Within ML-r2SCAN, Cs2Cu2SnO4 (C2/c) is found to have a G-modulus of 9.4 GPa.

N3Ta4 (R-3m) was studied in ML-r2SCAN, where its G-modulus equals 176 GPa.

CuS3Br (Pmna) was studied in ML-r2SCAN, where its G-modulus equals 10.2 GPa.

Within ML-r2SCAN, La2MgSi3Zn4 (P-4m2) is found to have a G-modulus of 51 GPa.